{"compound": "NaYAs₂O₇", "space_group": "No. 1", "method": "ML-r2SCAN meta-GGA", "CBM effective mass [m_0]": 0.55}
{"compound": "AgInO(AsO₄)", "space_group": "No. 2", "method": "ML-r2SCAN meta-GGA", "CBM effective mass [m_0]": 6.4}
{"compound": "HBO2", "space_group": "P212121", "method": "ML-r2SCAN meta-GGA", "CBM effective mass [m_0]": 0.57}
{"compound": "InAsO₃", "space_group": "No. 36", "method": "ML-r2SCAN+rVV10", "CBM effective mass [m_0]": 0.73}